Estimates for ideal, clean interfaces

With ML-predicted r2SCAN+rVV10, we obtain for Cr3Si(111)/TbHg(111) a work of separation of 3.43 J/m^2.

With ML-predicted r2SCAN+rVV10, we obtain for F-43m SiC(100) on F-43m HfPdSn(100) a work of separation of 3.95 J/m^2.

With ML-predicted r2SCAN+rVV10, we obtain for I4/m Ti4O5(100) on P63/mmc Cd(0001) a work of separation of 1.22 J/m^2.

With ML-predicted r2SCAN+rVV10, we obtain for CuAl2(110)/HfSiS(001) a work of separation of 0.61 J/m^2.